ML estimates (not simulated directly).

## Y3SiN4H (I4/mcm)
ML-DFT-r2SCAN results
compression modulus: 165 GPa

## amorphous Te50As22Se28
ML-r2SCAN+rVV10 results
remark: a learned potential made the glass
ΔEf: 0.07 eV atom⁻¹

## Mg3SnO (Pm-3m), O migration by the vacancy mechanism, charge: -2, path: the easiest
ML-r2SCAN on a learned potential's paths results
activation barrier for hopping: 3.18 eV

## 4H-SiC/a-Sc0.8Hf0.2O0.97N0.42 interface
ML-r2SCAN with hybrid band edges results
remark: a learned potential made the glass; this method failed a lab check
conduction-band offset ΔEc (barrier for electrons): 0.07 eV

## Mg2CoPN4 (Pmn21), N vacancy
ML-r2SCAN with HSE06 band edges results
remark: further charges may be stable
acceptor level (-1/0) above Ev: 2.31 eV

## GaAs/In0.3125Ga0.6875As0.5625P0.4375 heterojunction (substrate: GaAs(001))
ML-HSE06+SOC results
remark: this method failed a lab check
conduction band offset Ec(In0.3125Ga0.6875As0.5625P0.4375) − Ec(GaAs): -0.04 eV

## La3Y3P2N8O2 (P1, No. 1)
ML-DFT-r2SCAN results
heat of formation: -1.98 eV atom⁻¹

## NiRh2S4 (C2/m), (100) surface
an ML model of the study of adsorption in HSE06 (starting from r2SCAN+rVV10's structures) results
HSE06 ΔE_ads(H): -0.81 eV

## glassy W0.4Ta0.38Nb0.22Ox
ML-r2SCAN+rVV10 results
remark: a learned potential made the glass
volumetric mass density: 5.65 g/cm³

## Ag14AlSn (101) surface (I4/mmm, No. 139)
ML-RPBE results
CO adsorption energy (RPBE): -0.22 eV

## amorphous La0.6Y0.4O1.5 on monolayer WSe2
ML-r2SCAN with hybrid band edges results
remark: a learned potential made the glass; this method failed a lab check
conduction-band offset ΔEc (barrier for electrons): 3.01 eV

## melt-quenched amorphous Ba0.87As0.13
ML-r2SCAN+rVV10 results
remark: a learned potential made the glass
Young's modulus: 17.0 GPa

## Ti6GaSn2 (P-62m, No. 189)
ML-DFT-r2SCAN results
plasma frequency: 1.97 eV

## La15TcO15Se4S8F (Pm), (001) surface
ML-DFT-r2SCAN results
γ_surf: 0.70 J m⁻²

## Al6IrGe2 (P-62m, No. 189)
ML-DFT-r2SCAN results
plasma frequency: 5.02 eV

## GeO2 (I-42d), (100) surface, from the bulk band edges
ML-r2SCAN+rVV10 results
IP: 10.11 eV

## AgInZrSe2S (Cmcm), (010) surface
ML-r2SCAN+rVV10 results
IP: 4.67 eV

## Ti2RhCoN2 (001) surface (P42/mnm, No. 136)
ML-DFT-PBEsol results
workfunction: 3.88 eV

## P21 HfZrO4(001) [ferroelectric hafnia (100)] on Pm-3m RbCaF3(100)
ML-r2SCAN+rVV10 with HSE06 band edges results
valence band offset Ev(HfZrO4) − Ev(RbCaF3): 2.14 eV

## glassy yttrium hafnium oxynitride (Y0.55Hf0.45O1.011N0.476)
ML-r2SCAN+rVV10 results
remark: a learned potential made the glass
volumetric mass density: 7.16 g/cm³

## HfMn9In2 (C222, No. 21)
ML-DFT-r2SCAN results
compression modulus: 73 GPa

## LiNb4Rh5 (10-1) surface (C2/m, No. 12)
ML-DFT-r2SCAN results
workfunction: 3.97 eV

## Ca11GaPt4N3 (100) surface (Amm2, No. 38)
ML-RPBE results
DFT-RPBE adsorption energy E_ads of S: -2.49 eV

## BaSrThSnF12 (Cc, No. 9), interstitial F
ML-r2SCAN with HSE06 band edges results
remark: further charges may be stable
acceptor level (-1/0) above Ev: 2.33 eV

## LaYO3 (100) covered by cubic ZnS (110)
ML-r2SCAN+rVV10 with HSE06 band edges results
valence band offset Ev(ZnS) − Ev(LaYO3): 1.26 eV

## Sm2YZn3As3O3 (C2/c)
ML-DFT-r2SCAN results
static relative permittivity: 22.9

## MoPbP8 (P-31c, No. 163), Mo–Pb exchange defect, charge: 0
ML-DFT-r2SCAN results
energy required to interchange two atoms on nearby lattice sites: 3.21 eV

## largely disordered CdPt/a-Al2O3 interface
ML-DFT-r2SCAN results
remark: a learned potential made the glass; this method failed a lab check
effective workfunction Φ_eff: 4.62 eV

## amorphous Ta66Zr34 oxide
ML-r2SCAN+rVV10 results
remark: a learned potential made the glass
volumetric mass density: 7.04 g/cm³

## glassy Te0.9Ba0.1Ox
ML-r2SCAN+rVV10 results
remark: a learned potential made the glass
Young's modulus: 40.6 GPa

## Sr2Rh3Zn (R-3m, No. 166)
ML-DFT-r2SCAN results
plasma frequency: 3.55 eV

## Tl (0001) on top of CaF2 (111) (fluorite structure)
ML-r2SCAN+rVV10 results
remark: this method failed a lab check
work of interfacial separation per unit area: 0.28 J m⁻²